Surrogate-model predictions

ML-predicted HSE06 run on zinc-blende ZnSe, Mo at a site normally held by Zn as a nearest neighbour of one Cd atom in place of a host Zn atom finished: binding energy (Fermi level at the conduction band's bottom) = 0.06 eV
ML-estimated HSE06 run on beta-Ga2O3 [C2/m], single O interstitial immediately neighbouring the S-on-O substitution finished: binding energy for S_O(+4) + O_i(0) → S_O–O_i(+4) = 2.26 eV